Within ML-r²SCAN, Ho5SbTe5 (C2/m) is found to have a square root of the mean-square Fermi velocity of 6.6 ×10⁵ m/s.